ML estimates for possibly hypothetical materials (not calculations):

ML-r2SCAN+rVV10 run on Ca11Y3RuO7 (space group P312) finished: imaginary part of the dielectric constant due to interband transitions at 2 eV = 6.26
ML-r2SCAN+rVV10 run on cubic La3Co3Ge4 (space group I-43d) finished: imaginary part of the dielectric constant due to interband transitions at 2 eV = 19.0
ML-r2SCAN run on orthorhombic Sr2Co8P (space group Amm2) finished: imaginary part of the dielectric constant due to interband transitions at 2 eV = 19.1
ML-r2SCAN run on tetragonal YPtCa (space group I4mm) finished: imaginary part of the dielectric constant due to interband transitions at 2 eV = 13.1
ML-r2SCAN run on cubic PuAl3 (space group Pm-3m) finished: imaginary part of the dielectric constant due to interband transitions at 2 eV = 25.0
ML-r2SCAN run on MnZn5 (space group P1) finished: imaginary part of the dielectric constant due to interband transitions at 2 eV = 28.5
ML-r2SCAN run on orthorhombic Mg2PtSc (space group Pmmn) finished: imaginary part of the dielectric constant due to interband transitions at 2 eV = 16.7
ML-r2SCAN run on In6GaY (space group P-1) finished: imaginary part of the dielectric constant due to interband transitions at 2 eV = 24.5
ML-r2SCAN+rVV10 run on monoclinic LiTa3CrS10 (space group C2/m) finished: imaginary part of the dielectric constant due to interband transitions at 2 eV = 4.94
ML-r2SCAN run on tetragonal Ba2V3InGe4 (space group P-4m2) finished: imaginary part of the dielectric constant due to interband transitions at 2 eV = 17.2
ML-r2SCAN+rVV10 run on monoclinic Ni3PrTe8 (space group C2/m) finished: imaginary part of the dielectric constant due to interband transitions at 2 eV = 17.2
ML-r2SCAN run on tetragonal Pd5Ag3Au4 (space group P-4m2) finished: imaginary part of the dielectric constant due to interband transitions at 2 eV = 14.6